Approximate values from a learned model (not simulated directly):

With ML-r2SCAN, we obtain for Hf<sub>4</sub>Ta<sub>2</sub>C<sub>2</sub>N<sub>3</sub> (P3m1) a bulk modulus of 268 GPa.
Calculations on La2IrIn (P4/mmm) with ML-r2SCAN yield a bulk modulus of 65 GPa.
Calculations on Fe<sub>3</sub>RuAl<sub>4</sub> (I4/mmm) with ML-r2SCAN yield a bulk modulus of 147 GPa.
With ML-r2SCAN, we obtain for Li<sub>2</sub>MnSiS<sub>4</sub> (I-42m) a bulk modulus of 49 GPa.
Calculations on Mn<sub>2</sub>RhIr<sub>9</sub> (P4/mmm) with ML-r2SCAN yield a bulk modulus of 306 GPa.
With ML-r²SCAN+U, we obtain for Ra3Fe11O19 (P1) a bulk modulus of 97 GPa.
Calculations on Pb<sub>2</sub>CdO<sub>2</sub>Br<sub>2</sub> (C2/m) with ML-r²SCAN+rVV10 yield a bulk modulus of 35 GPa.
With ML-r2SCAN, we obtain for SrCu<sub>4</sub>Al<sub>8</sub> (I4/mmm) a bulk modulus of 101 GPa.